amorphous Al0.8Mg0.2O1.4 on 4H-SiC was studied in ML-r2SCAN with hybrid band edges (remark: a learned potential made the glass; this method failed a lab check), where its electron tunneling barrier equals 0.8 eV. Within ML-r2SCAN with hybrid band edges, amorphous La0.9Sr0.1O1.45 on InSb (remark: a learned potential made the glass; this method failed a lab check) is found to have an electron tunneling barrier of 3.1 eV. Within ML-r2SCAN with hybrid band edges, the InGaAs<sub>2</sub>/InLaO<sub>3</sub> interface (remark: a learned potential made the glass; this method failed a lab check) is found to have an electron tunneling barrier of 1.1 eV. the 4H-SiC/Sc<sub>0.8</sub>Zn<sub>0.2</sub>O<sub>1.4</sub> interface was studied in ML-r2SCAN with hybrid band edges (remark: a learned potential made the glass; this method failed a lab check), where its electron tunneling barrier equals 0.3 eV. Within ML-r2SCAN with hybrid band edges, the 4H-SiC/NbPO<sub>5</sub> interface (remark: a learned potential made the glass; this method failed a lab check) is found to have an electron tunneling barrier of 1.0 eV. Within ML-r2SCAN with hybrid band edges, amorphous Nd0.9Ga0.1O1.5 on 4H-SiC (remark: a learned potential made the glass; this method failed a lab check; 4f levels left out) is found to have an electron tunneling barrier of -0.2 eV. Within ML-r2SCAN with hybrid band edges, the Si/Er<sub>0.5</sub>Zn<sub>0.5</sub>O<sub>0.91</sub>Be<sub>0.23</sub> interface (remark: a learned potential made the glass; this method failed a lab check; 4f levels left out) is found to have an electron tunneling barrier of 0.8 eV. the GaN/Hf<sub>0.7</sub>Al<sub>0.3</sub>O<sub>1.85</sub> interface was studied in ML-r2SCAN with hybrid band edges (remark: a learned potential made the glass; this method failed a lab check), where its electron tunneling barrier equals 2.1 eV. Within ML-r2SCAN with hybrid band edges, the GaN/B<sub>0.8</sub>Ge<sub>0.2</sub>O<sub>1.6</sub> interface (remark: a learned potential made the glass; this method failed a lab check) is found to have an electron tunneling barrier of 3.6 eV. Within ML-r2SCAN with hybrid band edges, the 1L WS<sub>2</sub>/LaYO<sub>3</sub> interface (remark: a learned potential made the glass; this method failed a lab check) is found to have an electron tunneling barrier of 3.4 eV. Within ML-r2SCAN with hybrid band edges, the Si/Dy<sub>0.7</sub>Ga<sub>0.3</sub>O<sub>0.91</sub>N<sub>0.39</sub> interface (remark: a learned potential made the glass; this method failed a lab check; 4f levels left out) is found to have an electron tunneling barrier of 1.0 eV. the 1L MoTe<sub>2</sub>/NbScO<sub>4</sub> interface was studied in ML-r2SCAN with hybrid band edges (remark: a learned potential made the glass; this method failed a lab check), where its electron tunneling barrier equals 0.6 eV. amorphous Ta0.9Ga0.1O2.4 on Si was studied in ML-r2SCAN with hybrid band edges (remark: a learned potential made the glass; this method failed a lab check), where its electron tunneling barrier equals 0.6 eV. amorphous Ca0.7P0.3O1.45 on InGaP2 was studied in ML-r2SCAN with hybrid band edges (remark: a learned potential made the glass; this method failed a lab check), where its electron tunneling barrier equals 2.6 eV. the Si/Ti<sub>2</sub>In<sub>2</sub>O<sub>7</sub> interface was studied in ML-r2SCAN with hybrid band edges (remark: a learned potential made the glass; this method failed a lab check), where its electron tunneling barrier equals 0.0 eV. Within ML-r2SCAN with hybrid band edges, amorphous In2Ti2O7 on monolayer MoTe2 (remark: a learned potential made the glass; this method failed a lab check) is found to have an electron tunneling barrier of 0.1 eV. amorphous Mg0.5Si0.5O1.09N0.27 on monolayer MoS2 was studied in ML-r2SCAN with hybrid band edges (remark: a learned potential made the glass; this method failed a lab check), where its electron tunneling barrier equals 2.8 eV. Within ML-r2SCAN with hybrid band edges, the InGaAs<sub>2</sub>/Ge<sub>0.6</sub>Si<sub>0.4</sub>O<sub>2</sub> interface (remark: a learned potential made the glass; this method failed a lab check) is found to have an electron tunneling barrier of 2.7 eV. Within ML-r2SCAN with hybrid band edges, the 1L MoS<sub>2</sub>/Pr<sub>0.9</sub>P<sub>0.1</sub>O<sub>1.5</sub> interface (remark: a learned potential made the glass; this method failed a lab check; 4f levels left out) is found to have an electron tunneling barrier of 3.6 eV. the 4H-SiC/Al<sub>0.8</sub>La<sub>0.2</sub>O<sub>0.91</sub>N<sub>0.39</sub> interface was studied in ML-r2SCAN with hybrid band edges (remark: a learned potential made the glass; this method failed a lab check), where its electron tunneling barrier equals 0.7 eV. Within ML-r2SCAN with hybrid band edges, the GaN/Ti<sub>0.9</sub>Ta<sub>0.1</sub>O<sub>1.76</sub>N<sub>0.2</sub> interface (remark: a learned potential made the glass; this method failed a lab check) is found to have an electron tunneling barrier of 0.5 eV. the 3C-SiC/PAl interface was studied in ML-r2SCAN with hybrid band edges (remark: a learned potential made the glass; this method failed a lab check), where its electron tunneling barrier equals 1.3 eV. Within ML-r2SCAN with hybrid band edges, the 4H-SiC/Ti<sub>0.8</sub>Y<sub>0.2</sub>O<sub>1.9</sub> interface (remark: a learned potential made the glass; this method failed a lab check) is found to have an electron tunneling barrier of -0.4 eV. the GaN/Hf<sub>0.5</sub>Nd<sub>0.5</sub>O<sub>1.07</sub>N<sub>0.46</sub> interface was studied in ML-r2SCAN with hybrid band edges (remark: a learned potential made the glass; this method failed a lab check; 4f levels left out), where its electron tunneling barrier equals 1.2 eV.